A fitted model's guesses for real and hypothetical materials (not calculations):

| formula | symmetry | method | result |
|---|---|---|---|
| KTbSe2 | R-3m, No. 166 | ML-r2SCAN and r2SCAN+rVV10 | electronic contribution to the dielectric constant 5.1 |
| GdBiO3 | Ama2, No. 40 | ML-r2SCAN meta-GGA | electronic contribution to the dielectric constant 4.7 |
| K2Al4SnTe8 | P4, No. 75 | ML-HSE06 hybrid DFT | electronic contribution to the dielectric constant 6.8 |
| Tl2ZrO3 | Pnma | ML-r2SCAN meta-GGA | ε_elec from r2SCAN 5.6 |
| Ra8P3Au9Se4 | P3, No. 143 | ML-r2SCAN meta-GGA | ε_elec from r2SCAN 9 |
| Be2CuCl2F4 | P-1, No. 2 | ML-HSE06 hybrid DFT | electronic contribution to the dielectric constant 2.4 |
| Cs2Nd2Se3S | R-3m | ML-HSE06 hybrid DFT | electronic contribution to the dielectric constant 4.9 |
| ZnGa2SiN4 | Pmn21, No. 31 | ML-r2SCAN meta-GGA | electronic contribution to the dielectric constant 5.0 |
| CoFeF6 | P-1, No. 2 | ML-HSE06 hybrid DFT | electronic contribution to the dielectric constant 2.8 |
| ordered Zr0.5Hf0.5O2 | Cmmm, No. 65 | ML-r2SCAN meta-GGA | ε_elec from r2SCAN 4.5 |
| Fe(NH3)2Sb2O4 | C2/c, No. 15 | ML-r2SCAN+U+rVV10 and HSE06 | electronic contribution to the dielectric constant 3.6 |
| KPb2P5O15 | Pc, No. 7 | ML-r2SCAN meta-GGA | electronic contribution to the dielectric constant 2.9 |